Estimated by a model fitted to DFT

Crystal  Space group  Case  Method  Binding energy (positive if they attract) (I_O(+1) + Ta_Hf(+1) → I_O–Ta_Hf(+2)) [eV]
monoclinic HfO$_2$  P2$_1$/c  I$_{O}$–Ta$_{Hf}$ complex  surrogate DFT-HSE06  -0.03